Estimated by a model fitted to DFT

| crystal | functional | remark | result |
|---|---|---|---|
| hexagonal Be (0001)/cubic AlAs (110) interface | ML-predicted r2SCAN+rVV10 | this method failed a lab check: work of separation | interface separation energy 1.35 J m⁻² |
| I4/mmm HfH2(101) on R-3m KYS2(10-14) | ML-predicted r2SCAN+rVV10 | this method failed a lab check: work of separation | interface separation energy 0.71 J m⁻² |
| cubic PrMg (110)/rhombohedral CaCN$_{2}$ (11$\bar{2}$0) interface | ML-predicted r2SCAN+rVV10 | this method failed a lab check: work of separation | interface separation energy 0.91 J m⁻² |
| hexagonal TaB$_{2}$ (10$\bar{1}$2)/hexagonal MgB$_{2}$ (10$\bar{1}$1) interface | ML-predicted r2SCAN+rVV10 | - | interface separation energy 3.34 J m⁻² |
| Sr (001) bonded to FeSi-structured CoSi (110) | ML-predicted r2SCAN+rVV10 | this method has passed no lab check, and failed one on pairs that react | work of interfacial separation per unit area 1.94 J m⁻² |
| P63mc ZnO(10-10) on C2/c BiVO4(110) | ML-predicted r2SCAN+rVV10 | - | interface separation energy 1 J m⁻² |
| orthorhombic YScO$_{3}$ (001)/orthorhombic SrZrO$_{3}$ (001) interface | ML-predicted r2SCAN+rVV10 | - | interface separation energy 3.26 J m⁻² |
| cubic Al (110)/cubic ThTe (110) interface | ML-predicted r2SCAN+rVV10 | - | interface separation energy 1.74 J m⁻² |